Estimates for ideal, clean interfaces

| formula | theory | remark | result |
|---|---|---|---|
| tetragonal W2B (101)/orthorhombic Y3Ge4 (001) interface | ML-estimated r2SCAN+rVV10 | - | interface separation energy 3.57 J/m^2 |
| Pm-3m HoHg(110) on Pnma GeSe(100) | ML-estimated r2SCAN+rVV10 | this method failed a lab check: work of separation | interface separation energy 1.53 J/m^2 |
| tetragonal Ba2ZnN2 (101)/tetragonal AgInSe2 (101) interface | ML-estimated r2SCAN+rVV10 | - | interface separation energy 1.05 J/m^2 |
| Pm-3m LaSn3(110) on P6222 NbSi2(10-10) | ML-estimated r2SCAN+rVV10 | - | interface separation energy 2.45 J/m^2 |
| cubic CoGa (110)/anti-ThCr2Si2-type La2BiO2 (103) interface | ML-estimated r2SCAN+rVV10 | - | interface separation energy 1.34 J/m^2 |
| monoclinic Pt3Si (10-1)/ZrSi2-type HfGe2 (010) interface | ML-estimated r2SCAN+rVV10 | - | interface separation energy 3.4 J/m^2 |
| kesterite Cu2ZnSnS4 (100)/orthorhombic Rb2S3 (010) interface | ML-estimated r2SCAN+rVV10 | - | interface separation energy 0.41 J/m^2 |
| Ca(111) on Ti-ended Ti2AlN(0001) (211 MAX structure) | ML-estimated r2SCAN+rVV10 | this method has passed no lab check, and failed one on pairs that react | work of interfacial separation per unit area 2.41 J/m^2 |
| cubic Mo3Ge (100)/tetragonal BaHI (001) interface | ML-estimated r2SCAN+rVV10 | this method failed a lab check: work of separation | interface separation energy 0.82 J/m^2 |
| tetragonal Cr5B3 (101)/cubic Cu3NbSe4 (110) interface | ML-estimated r2SCAN+rVV10 | this method failed a lab check: work of separation | interface separation energy 1.94 J/m^2 |
| rhombohedral KTbS2 (10-14)/chalcopyrite AgGaTe2 (110) interface | ML-estimated r2SCAN+rVV10 | - | interface separation energy 0.44 J/m^2 |
| hexagonal MoS2 (0001)/rhombohedral ZnGeO3 (0001) interface | ML-estimated r2SCAN+rVV10 | - | interface separation energy 0.49 J/m^2 |
| V(110) on RuB2(110) (ruthenium diboride structure) | ML-estimated r2SCAN+rVV10 | this method has passed no lab check, and failed one on pairs that react | work of interfacial separation per unit area 5.43 J/m^2 |
| cubic LaCd (111)/α2-Ti3Al (0001) interface | ML-estimated r2SCAN+rVV10 | - | interface separation energy 2.45 J/m^2 |
| film of Pt3Sn (111) on cubic perovskite-type SrMoO3 (110) | ML-estimated r2SCAN+rVV10 | this method has passed no lab check, and failed one on pairs that react | work of interfacial separation per unit area 1.51 J/m^2 |
| fluorite-type PtIn2 (110)/cubic MgSe (100) interface | ML-estimated r2SCAN+rVV10 | this method failed a lab check: work of separation | interface separation energy 0.56 J/m^2 |
| cubic NdB6 (111)/CsCl-type TbZn (111) interface | ML-estimated r2SCAN+rVV10 | - | interface separation energy 2.31 J/m^2 |
| hexagonal PdTe (10-10)/tetragonal V3B2 (100) interface | ML-estimated r2SCAN+rVV10 | - | interface separation energy 2.65 J/m^2 |
| cubic ZnS (100)/rock-salt CdO (100) interface | ML-estimated r2SCAN+rVV10 | - | interface separation energy 0.95 J/m^2 |
| trigonal Nd2O2S (0001)/rhombohedral RbTmO2 (10-14) interface | ML-estimated r2SCAN+rVV10 | - | interface separation energy 1.05 J/m^2 |
| cubic LaZn (110)/hexagonal TiB2 (10-12) interface | ML-estimated r2SCAN+rVV10 | - | interface separation energy 3.17 J/m^2 |
| D022 NbGa3 (101)/fcc Al (111) interface | ML-estimated r2SCAN+rVV10 | - | interface separation energy 2.5 J/m^2 |
| orthorhombic Ta5B6 (010)/cubic ScPd3 (100) interface | ML-estimated r2SCAN+rVV10 | - | interface separation energy 4.18 J/m^2 |
| orthorhombic BaCeO3 (001)/half-Heusler YNiSb (110) interface | ML-estimated r2SCAN+rVV10 | - | interface separation energy 2.03 J/m^2 |